Task: estimate the ML-r2SCAN result for KAg7Mo2Se4S4 (P1, triclinic).
Answer: free-carrier plasma frequency 0.52 eV

Q: What does ML-r²SCAN with HSE06 band edges give for Ca5Sb3 on F-terminated diamond(111) (remark: this method failed a lab check)?
A: The Schottky barrier to the conduction band is 0.53 eV.

Q: What does ML-r²SCAN+rVV10 give for the (2-1-12) facet of Li3LuAt6 (P312, trigonal)?
A: The valence band maximum below the vacuum level is 6.05 eV.

Q: What does ML-r2SCAN give for K3Ac(BO3)2 (P-3m1, trigonal)?
A: The conduction-band effective mass is 0.55 m0.

Q: What does ML-r2SCAN give for KZn3Ge3P9 (I-42d, tetragonal)?
A: The estimated band gap is 1.33 eV.

Task: estimate the ML-HSE06 result for the (101) facet of cadmium sulphate (CdSO4) (Cmcm, orthorhombic) (from the bulk band edges).
Answer: valence band maximum below the vacuum level 8.93 eV

Task: estimate the ML-r2SCAN result for RhPt12Cu3 (P4/mmm, tetragonal).
Answer: estimated band gap 0.00 eV

Q: What does ML-HSE06 + SOC give for the InGaAs (In fraction 0.6875)/Al0.625Ga0.375P0.5Sb0.5 heterojunction on InP(001) (remark: this method failed a lab check)?
A: The conduction band step from In0.6875Ga0.3125As to Al0.625Ga0.375P0.5Sb0.5 is 0.85 eV.

Q: What does ML-r²SCAN+rVV10 on a learned potential's paths give for Tl vacancy migration in Tl3TaS4 (I-43m, cubic) (ion charge: 1, path: the easiest)?
A: The migration barrier E_m is 0.18 eV.

Task: estimate the ML model of the study of a defect (r²SCAN, against HSE06's band edges) result for an O_S center in Li7Ba6Cu3MgGe4Si2S24 (P1, triclinic) (remark: further charges may be stable).
Answer: defect formation energy (DFE) with E_F at the center of the band gap, under defect-favoring growth conditions 0.93 eV

Q: What does ML-HSE06 give for Tm on Zn's site in MgCdZn2Te4 (I-42m) (remark: further charges may be stable; 4f levels left out)?
A: The (1+/0) defect level above the top of the valence band is 2.21 eV.

Task: estimate the ML-r2SCAN result for TiNi2Pd (P4/mmm, tetragonal).
Answer: formation energy -0.48 eV atom⁻¹

Q: What does ML-r²SCAN with hybrid band edges give for a film of a-Ga0.8Ti0.2O1.6 on 4H-SiC (remark: a learned potential made the glass; this method failed a lab check)?
A: The conduction band discontinuity (barrier for electrons) is -0.31 eV.

Q: What does ML-r²SCAN+rVV10 give for Cs2ZrSc2Se4S2 (C2/m)?
A: The G-modulus is 23.2 GPa.

Q: What does ML-r²SCAN+rVV10 give for monoclinic Cu2GeS3(010) grown on cubic Ba2MgWO6(110) (remark: this method failed a lab check)?
A: The work of interfacial separation is 0.90 J m⁻².

Task: estimate the ML-r²SCAN on a learned potential's paths result for migration of the Ca interstitial in SrCa3Pd (Pm-3m, cubic) (path: the easiest).
Answer: migration barrier E_m 0.17 eV